Surrogate-model predictions

formula & symmetry & case & method & remark & result \\
\hline
monoclinic HfO2 & P21/c & complex of Zr at a site normally held by Hf and interstitial Be at nearest-neighbour separation & surrogate HSE06 & shallow levels aren't counted & (0/-1) level measured from the valence band maximum 5.39 eV \\
wurtzite GaN & P63mc & nearest-neighbour configuration of an empty Ga lattice site and an extra Be atom between lattice sites & ML-predicted HSE06 & shallow levels aren't counted & ε(+1/0) above the valence band maximum 0.61 eV \\
alpha-Al2O3 & R-3c & W on the Al sublattice adjacent to Hf occupying one Al site & ML-estimated HSE06 & shallow levels aren't counted & +3/+2 thermodynamic level (from VBM) 2.84 eV \\
rutile SnO2 & - & substitutional Ag on the Sn site with the Y-on-Sn substitution as its nearest neighbour & ML-HSE06 & shallow levels aren't counted & -1/-2 thermodynamic level (from VBM) 1.5 eV \\
zinc-blende CdTe & F-43m & complex of a Br_Te substitution and Si on the Te site & ML-predicted HSE06 & shallow levels aren't counted & (+1/-1) level measured from the valence band maximum 0.51 eV \\
rutile GeO2 & - & Ag_Ge-K_Ge pair & ML-estimated HSE06 & shallow levels aren't counted & position of the -3/-4 level above the VBM 2.35 eV \\
3C-SiC & - & Cl_C-Zr_C pair & ML-HSE06 & shallow levels aren't counted & (+4/+3) level measured from the valence band maximum 0.16 eV \\
zinc-blende InP & - & Ni interstitial as a nearest neighbour of a single O interstitial & estimated HSE06 & shallow levels aren't counted & ε(+2/+1) referenced to the valence band edge 0.26 eV \\